Machine-learning estimates, not calculations

When LaLuO3(100) (Pnma) with a PdAs2(110) (Pa-3) overlayer is calculated with surrogate r2SCAN+rVV10 (remark: this method failed a lab check: work of separation), the W_sep is 1.1 J/m².